Machine-learning estimates, not calculations

At the ML-predicted r2SCAN+rVV10 level, orthorhombic perovskite-type LaGaO3 (010) with a CuAu (101) overlayer (remark: this method failed a lab check: a work of adhesion's change between two substrates) shows an interfacial work of separation of 1.58 J m-2. According to ML-predicted r2SCAN+rVV10, TaN-terminated ε-Fe2N-type Ta2N (11−21) with a Re (0001) overlayer (remark: this method has passed no lab check, and failed one on pairs that react) has an interfacial work of separation of 4.67 J m-2. According to ML-predicted r2SCAN+rVV10, cubic VRh3 (100)/cubic KMnF3 (100) (remark: this method failed a lab check: work of separation) has an interfacial work of separation of 1.72 J m-2. According to ML-predicted r2SCAN+rVV10, P-3m1 CaMg2N2(0001) on Fm-3m CaF2(111) has an interfacial work of separation of 0.44 J m-2. At the ML-predicted r2SCAN+rVV10 level, C-terminated antiperovskite-type Ti3AlC (001) with a Pt (001) overlayer (remark: this method has passed no lab check, and failed one on pairs that react) shows an interfacial work of separation of 4.78 J m-2. At the ML-predicted r2SCAN+rVV10 level, ζ-Fe2N-type W2C (111) with an Os (0001) overlayer (remark: this method has passed no lab check, and failed one on pairs that react) shows an interfacial work of separation of 4.4 J m-2. At the ML-predicted r2SCAN+rVV10 level, tetragonal Pd4S (110)/cubic Ag (100) shows an interfacial work of separation of 2.82 J m-2. According to ML-predicted r2SCAN+rVV10, cubic Rh (111)/cubic Ca (100) has an interfacial work of separation of 2.82 J m-2. According to ML-predicted r2SCAN+rVV10, cubic YRh2 (111)/cubic Si (100) (remark: this method failed a lab check: work of separation) has an interfacial work of separation of 3.92 J m-2. At the ML-predicted r2SCAN+rVV10 level, monoclinic Ga2Se3 (010)/trigonal GaPO4 (0001) shows an interfacial work of separation of 0.75 J m-2. According to ML-predicted r2SCAN+rVV10, cubic LaPd3 (111)/cubic PbS (100) (remark: this method failed a lab check: work of separation) has an interfacial work of separation of 1.42 J m-2. At the ML-predicted r2SCAN+rVV10 level, Pnnm Zr2Se(100) on I4/mmm La2O2Te(101) (remark: this method failed a lab check: work of separation) shows an interfacial work of separation of 0.71 J m-2. At the ML-predicted r2SCAN+rVV10 level, Pm-3m ErMg(100) on P-6m2 WC(10-10) shows an interfacial work of separation of 4.01 J m-2. According to ML-predicted r2SCAN+rVV10, hexagonal SrPd5 (10-10)/SnSe (010) [Cmcm] (remark: this method failed a lab check: work of separation) has an interfacial work of separation of 1.82 J m-2. According to ML-predicted r2SCAN+rVV10, spinel-type ZnAl2O4 (001) with a Pb (001) overlayer (remark: this method failed a lab check: a work of adhesion's change between two substrates) has an interfacial work of separation of 0.41 J m-2. According to ML-predicted r2SCAN+rVV10, hexagonal Dy (0001)/tetragonal TiSb2 (112) has an interfacial work of separation of 2.61 J m-2. At the ML-predicted r2SCAN+rVV10 level, P63/mmc Tb(0001) on R-3 Y6WO12(01-12) (remark: this method failed a lab check: work of separation) shows an interfacial work of separation of 2.26 J m-2. According to ML-predicted r2SCAN+rVV10, hexagonal WN (0001)/rhombohedral YI3 (0001) (remark: this method failed a lab check: work of separation) has an interfacial work of separation of 0.54 J m-2. According to ML-predicted r2SCAN+rVV10, cubic Nb (100)/trigonal BaMg2Sb2 (10-11) (remark: this method failed a lab check: work of separation) has an interfacial work of separation of 1.51 J m-2. According to ML-predicted r2SCAN+rVV10, Fm-3m Mg2Si(111) on Pm-3m SrTiO3(110) has an interfacial work of separation of 1.07 J m-2. At the ML-predicted r2SCAN+rVV10 level, orthorhombic ScSi (010)/cubic Cu3NbSe4 (110) (remark: this method failed a lab check: work of separation) shows an interfacial work of separation of 1.26 J m-2. According to ML-predicted r2SCAN+rVV10, monoclinic Ag2ZnSiS4 (010)/tetragonal SrZnF4 (101) has an interfacial work of separation of 0.57 J m-2. According to ML-predicted r2SCAN+rVV10, K(110) on Ta3N5(110) (pseudobrookite structure) (remark: this method failed its lab check) has an interfacial work of separation of 1.02 J m-2. At the ML-predicted r2SCAN+rVV10 level, Fm-3m CoSi2(111) on Cmce Ga(100) shows an interfacial work of separation of 1.85 J m-2.